## Na2CuO2 in Immm, #71
ML-DFT-HSE06 results
ε_inf: 3.31

## Li12Mg3Hf2Zr7N18 in Cm, #8, neutral nitrogen-site vacancy, N-rich
ML-DFT-r2SCAN results
defect formation energy: 4.14 eV